Surrogate-model predictions

At the surrogate r²SCAN+rVV10 level, P63/mmc Ti(10-11) on Pm-3m HfIr3(100) shows a work of separation of 7.1 J/m².

At the surrogate r²SCAN+rVV10 level, Fe(100) deposited on NaLuS2(10-14) (remark: this method failed a lab check: work of separation) shows a work of separation of 1.4 J/m².

According to surrogate r²SCAN+rVV10, ZrH2(112) deposited on Zr9S2(001) has a work of separation of 2.8 J/m².

At the surrogate r²SCAN+rVV10 level, TiIr3(110) deposited on VNi3(112) shows a work of separation of 5 J/m².